Rough figures, taken from calculations and perturbed at random.

Using approximate HSE06, we find that the Ec − ε(+3/+4) for a Hf–vacancy defect pair (Hf_{Al}–V_{N}) in AlN (aluminum nitride) (remark: Hf_Al–v_N(+4) may not be converged; at or just beyond a band edge in HSE06) is about 5.4 eV.
Approximate HSE06 predicts the Ec − ε(+1/+2) for Si on the C site adjacent to vanadium at the Si position in 4H-silicon carbide to be about 2.21 eV.
Here the donor ionization energy (0/+1) for Al on Ti's site in rutile TiO2 (P42/mnm) (remark: sensitive to the host's soft mode) is given by approximate HSE06 as about 3.0 eV.
Entry for Al on Ti's site next to F on O's site in tetragonal SrTiO3 (I4/mcm) (remark: sensitive to the host's soft mode; the perfect host can distort, which the reference lacks): approximate HSE06 donor ionization energy (0/+1) = 3.49 eV.
With exchange and correlation described by approximate HSE06, the Ec − ε(-2/0) for a C–vacancy defect pair (C_{B}–V_{N}) in h-boron nitride (remark: C_B–v_N can rearrange into a lower defect) is 1.81 eV.
